{"compound": "Zn0.1875Cd0.8125Se/In0.8125Al0.1875As on InAs(110)", "method": "ML-HSE06 with spin–orbit coupling", "remark": "this method failed a lab check", "CBO (In0.8125Al0.1875As − Zn0.1875Cd0.8125Se) [eV]": -0.11}
{"compound": "GaSb/In0.875Al0.125As on InP(001)", "method": "ML-HSE06 with spin–orbit coupling", "remark": "this method failed a lab check", "CBO (In0.875Al0.125As − GaSb) [eV]": -0.87}
{"compound": "Ge0.28125Si0.71875–Ge0.25Si0.75 heterointerface (substrate: Si0.25Ge0.75(001))", "method": "ML-HSE06 with spin–orbit coupling", "remark": "this method failed a lab check", "CBO (Si0.75Ge0.25 − Si0.71875Ge0.28125) [eV]": -0.03}
{"compound": "ZnSe0.6875Te0.3125/Si0.71875Ge0.28125 on GaAs(001)", "method": "ML-HSE06 with spin–orbit coupling", "remark": "this method failed a lab check", "CBO (Si0.71875Ge0.28125 − ZnSe0.6875Te0.3125) [eV]": -0.52}